Surrogate-model predictions

Q: What does ML-estimated HSE06 give for the nearest-neighbour pair of Li on the Ge sublattice and Nb at a site normally held by Si in zinc-blende SiGe (an ordered alloy)?
A: The binding energy (positive if they attract) (Fermi level at the valence band's top) is 1.02 eV.

Task: estimate the ML-estimated HSE06 result for a nearest-neighbor pair of an O_i interstitial and a Sc_Si substitution in α-quartz SiO2 in P3221.
Answer: binding energy with pair and constituents neutral 1.89 eV

Q: What does surrogate HSE06 give for a complex of Ca at a site normally held by Zr and B at a site normally held by Hf at nearest-neighbour separation in HfZrO4 in Pc (an ordered alloy)?
A: The reaction energy gain for B_Hf(+1) + Ca_Zr(0) → B_Hf–Ca_Zr(+1) is 1.64 eV.

Task: estimate the surrogate HSE06 result for Sn replacing a Ga atom paired with Sr in place of one Ga atom in wurtzite GaN.
Answer: binding energy, neutral complex from neutral partners 2.97 eV

Task: estimate the surrogate HSE06 result for the nearest-neighbour configuration of an empty Ge lattice site and interstitial Li in quartz-type GeO2.
Answer: pair binding energy at total charge -1 3.02 eV

Q: What does ML-HSE06 give for the Ag_C-Be_C pair in diamond (C)?
A: The fixed-charge binding energy for Ag_C(0) + Be_C(0) → Ag_C–Be_C(0) is 6.77 eV.

Q: What does estimated HSE06 give for the Li_Ga-Co_i complex in CuAu-I ordered InGaAs2 in P-4m2 (an ordered alloy)?
A: The binding energy (positive if they attract) (Li_Ga(-1) + Co_i(+1) → Li_Ga–Co_i(0)) is 1.39 eV.

Task: estimate the ML-estimated HSE06 result for interstitial Na and the Co_i defect side by side in h-BN.
Answer: binding energy (positive if they attract) (between neutral defects) 2.16 eV

Q: What does surrogate HSE06 give for Fe in place of one Zr atom next to W substituting for Zr in monoclinic ZrO2?
A: The pair binding energy at total charge +3 is -0.23 eV.

Q: What does ML-estimated HSE06 give for the Li interstitial next to substitutional Sc on the W site in bulk 2H-WS2?
A: The energy released by the reaction Sc_W(-1) + Li_i(+1) → Sc_W–Li_i(0) is 0.62 eV.

Task: estimate the surrogate HSE06 result for Fe on Al's site next to interstitial N in wurtzite AlN.
Answer: equilibrium binding energy at the valence band's top 0.11 eV

Task: estimate the ML-HSE06 result for the Li_i-Li_i complex in 4H-SiC.
Answer: pair binding energy for a Fermi level at the conduction band's bottom 1.36 eV